Properties predicted by machine learning for possibly hypothetical materials (not first-principles results).

Crystal, Symmetry, System, Functional, Remark, Acceptor level (0/-) above Ev [eV]
La2MnN3, Pnma, Mn vacancy, ML-DFT-HSE06, further charges may be stable, 0.62
sodium lithium telluride NaLiTe, "Pnma, No. 62", v(Li) defect, ML-DFT-HSE06, further charges may be stable, 0.33
CaMoO4 (calcium molybdenum oxide), "I4_1/a, No. 88", H(i) defect, ML-DFT-HSE06, further charges may be stable, 4.71
Hf2RhIrAs2, Pm, Si on As's site, ML-r2SCAN with HSE06 band edges, further charges may be stable, 0.00
Ca2ZnCdAs2P7, "P3m1, No. 156", Li(Cd) defect, ML-r2SCAN with HSE06 band edges, further charges may be stable, 0.07
BaAg2GeSeS3, "P1, No. 1", v(Ag) defect, ML-r2SCAN+rVV10 with HSE06 band edges, further charges may be stable, 0.04
KTaB2O6, "Pmn2_1, No. 31", Be(B) defect, ML-PBE0, further charges may be stable, 1.67
yttrium copper sulfide YCuS2, "Pnma, No. 62", Mg(Y) defect, ML-DD-RSH-CAM, further charges may be stable, 0.37
bismuth molybdenum oxide Bi2MoO6, "P-42_1m, No. 113", N(Bi) defect, ML-r2SCAN with HSE06 band edges, further charges may be stable, 1.81
Ge8Te7Se, "R3m, No. 160", Sb(Te) defect, ML-DFT-HSE06, further charges may be stable, 0.00
Li2O2 (dilithium peroxide), "C2/m, No. 12", Pt(O) defect, ML-r2SCAN with HSE06 band edges, further charges may be stable, 3.80
magnesium vanadium nitride Mg2VN3, "Cmc2_1, No. 36", Li(Mg) defect, ML-r2SCAN with HSE06 band edges, further charges may be stable, 0.48
Ba2MgSi2O7, C2/c, Al on Si's site, ML-r2SCAN with HSE06 band edges, further charges may be stable, 1.71
Mg2SnGeP4, "I-4, No. 82", N(P) defect, ML-DFT-HSE06, further charges may be stable, 2.14
tin phosphide SnP2, "P4_32_12, No. 96", v(Sn) defect, ML-DFT-HSE06, further charges may be stable, 0.86
potassium zinc phosphide KZnP, "P6_3/mmc, No. 194", Pd(P) defect, ML-DD-RSH-CAM, further charges may be stable, 1.11
SnS2 (stannic sulfide), "P-3m1, No. 164", N(S) defect, ML-r2SCAN+rVV10 with HSE06 band edges, further charges may be stable, 1.30
Ca2AuO2Cl, "R-3m, No. 166", Cl(Au) defect, ML-DFT-HSE06, further charges may be stable, 2.44
ZnGeP2 (zinc germanium diphosphide), "I-42d, No. 122", P(Zn) defect, ML-DFT-HSE06, further charges may be stable, 1.39
Ag2GaAlS4, I-4, In on Al's site, ML-DFT-HSE06, further charges may be stable, 2.83
Rh2As3Sb3, "R-3, No. 148", v(Sb) defect, ML-r2SCAN with HSE06 band edges, further charges may be stable, 0.02
Ba2SiO4 (dibarium silicate), "Pnma, No. 62", Cl(O) defect, ML-DFT-HSE06, further charges may be stable, 5.16
rhombohedral HgBe3Te4, "R3m, No. 160", Ag at the Be position, ML-DFT-HSE06, further charges may be stable, 0.06
MgTa2Ir3Sb3, Cc, Sn on Sb's site, ML-DFT-HSE06, further charges may be stable, 0.04